| Compound | Theory | Interface energy E_int [J/m²] |
|---|---|---|
| NbN/InAlP2(110) contact | ML-r²SCAN | 0.55 |
| MoP/ZnS(001) contact | ML-r²SCAN | 1.42 |
| MoN/Si(110) contact, with Sr segregated at the interface | ML-r²SCAN | -2.88 |
| ScSi/ZnO(0001) contact | ML-r²SCAN | -5.23 |
| NiSb/GaN(10-10) contact | ML-r²SCAN | 1.71 |
| VSb2/CdZnTe2(110) contact | ML-r²SCAN | 0.75 |
| NiZn/Si(001) contact, with Ir segregated at the interface | ML-r²SCAN | 0.08 |
| TiNiGa/Si(110) contact | ML-r²SCAN | 0.50 |
| Ni/AlGaN2(0001) contact | ML-r²SCAN | 1.78 |
| VNi3/BP(110) contact | ML-r²SCAN | 1.50 |
| VNi2Ga/6H-SiC(000-1) contact | ML-r²SCAN | 1.58 |
| ScGe/ZnSe(110) contact | ML-r²SCAN | -0.90 |
| Ru2Si/InAs(001) contact | ML-r²SCAN | 1.15 |
| ScB2/F-terminated diamond(110) contact | ML-r²SCAN | -3.86 |
| VSb2/4H-SiC(0001) contact | ML-r²SCAN | 1.63 |
| TiAl3/InAlP2(001) contact | ML-r²SCAN | 0.71 |